Machine-learning estimates for known or invented materials (not simulated directly):

| Compound | Space group | Method | Result |
|---|---|---|---|
| tetragonal Tc2NbSi | #86 | ML-DFT (r2SCAN) | Poisson ratio 0.32 |
| cubic In5Ru3La2 | #217 | ML-DFT (r2SCAN) | spin polarisation at Fermi level -12 % |